- TaW7 (Fm-3m): ML-DFT-r2SCAN cohesive energy including spin-orbit coupling 7.65 eV atom⁻¹
- NaCl(100) [Fm3̄m]/BaTiO₃(110) [P4mm] stack, coincidence cell 3: ML-r2SCAN+rVV10 interfacial dipole energy -0.12 eV